ML-DFT (r2SCAN) gives AgAu₂La₄Pt in R-3m, rhombohedral a bulk modulus K of 69 GPa.
ML-r2SCAN+rVV10 gives CF4 in C2/c a bulk modulus K of 11 GPa.
ML-r2SCAN+rVV10 predicts that LuNbO₄ in Fmmm, orthorhombic has a bulk modulus K of 167 GPa.
ML-r2SCAN+rVV10 predicts that Bi₂ScSe₉Sn₆ in I4mm, tetragonal has a bulk modulus K of 48 GPa.
ML-DFT (r2SCAN) predicts that Ga₄Mg₃Ni₃O₁₆Ti₂ in C2/c, monoclinic has a bulk modulus K of 181 GPa.
ML-DFT (r2SCAN) gives Sr2HoNbO6 in P21/c a bulk modulus K of 151 GPa.
ML-DFT (r2SCAN) predicts that Ca2Pd5In in I4/mmm has a bulk modulus K of 101 GPa.
ML-DFT (r2SCAN) gives CoPd5P in P4/mmm a bulk modulus K of 181 GPa.
ML-r2SCAN+rVV10 gives AlGeTe in P2₁3, cubic a bulk modulus K of 51 GPa.
ML-r2SCAN+rVV10 gives Cu₄FeS₄ in Ccc2, orthorhombic a bulk modulus K of 88 GPa.
ML-DFT (r2SCAN) predicts that Ag₃BiN₈Y₁₂ in P4/nmm, tetragonal has a bulk modulus K of 110 GPa.
ML-DFT (r2SCAN) predicts that CCaDy₆Fe₂Ge₆ in C2/m, monoclinic has a bulk modulus K of 80 GPa.
ML-DFT (r2SCAN) gives AsBa₂InPd₆ in P-1, triclinic a bulk modulus K of 78 GPa.
ML-DFT (r2SCAN) gives anticotunnite GeMg₂ a bulk modulus K of 54 GPa.
ML-DFT (r2SCAN) predicts that Cd₂Cu₄MnTi₆ in Imm2, orthorhombic has a bulk modulus K of 118 GPa.
ML-DFT (r2SCAN) gives VW2Cr3 in P4/mmm a bulk modulus K of 253 GPa.